Fm-3m Al(111) on Im-3m W(111), fit 3 | ML-r²SCAN+rVV10 (remark: this method failed a lab check) | work of separation: 4.2 J/m²
ScGa2 on β-Ga2O3(-201) | ML-r²SCAN with HSE06 band edges (remark: this method failed a lab check) | electron barrier: -0.3 eV